Within ML-r2SCAN+rVV10, a-(SiO₂)₀.₆₄₈(Al₂O₃)₀.₁₁₇(ZrO₂)₀.₂₃₅ (remark: a learned potential made the glass) is found to have a modulus of elasticity of 80 GPa. Within ML-r2SCAN+rVV10, Cs2RbInAs2 (Ibam) is found to have an estimated E_g of 0.9 eV. Within ML-r2SCAN, a neutral tellurium vacancy (V_Te) in hafnium ditelluride (P6/mmm) (Te-rich) is found to have a formation energy E_f of 2.8 eV. Within ML-r2SCAN+rVV10, the (0001) face of bismuth iridium telluride BiIr₂Te₃ (P3̄m1) is found to have an electron work function of 4.5 eV. Within ML-DD-RSH-CAM, B on Si's site in AgCuHgSiS4 (I-4) (remark: further charges may be stable) is found to have a transition level ε(0/-) measured from the VBM of 0.7 eV. Within ML-r2SCAN, a dilute Au solute in Ir (Fm-3m) is found to have a ΔH_sol (elemental solute reference) of 1.4 eV. Rb on Cu's site in RbKCuP (Pbcm) (in the growth that favours it most) was studied in ML-r2SCAN with HSE06 band edges (remark: further charges may be stable), where its midgap formation energy equals 1.3 eV. Within ML-r2SCAN+rVV10 with HSE06 band edges, the CuZn(110)–K-terminated cubic perovskite-structured KMgF₃(001) interface is found to have a Schottky barrier height for electrons of 5.4 eV. Within ML-r2SCAN, LaNiN3 (C2/m) is found to have an electron effective mass m* of 1.9 mₑ. Within ML-r2SCAN, intermetallic Ba₂Nb₃In₂Ag (Fm3̄m) is found to have a ΔH_f of 0.0 eV per atom. Within ML-HSE06 with spin–orbit coupling, the Si₀.₅Ge₀.₅/Si₀.₅₆₂₅Ge₀.₄₃₇₅ heterojunction, (001) orientation, at the in-plane lattice constant of Si₀.₄₃₇₅Ge₀.₅₆₂₅ (remark: this method failed a lab check) is found to have a conduction band discontinuity ΔE_c (positive if higher in Si₀.₅₆₂₅Ge₀.₄₃₇₅) of -0.1 eV. Within ML-RPBE, the (112̄0) face of VLaSe₁₀O₂₃ (P3m1) is found to have a DFT-RPBE adsorption energy E_ads of H of -0.4 eV.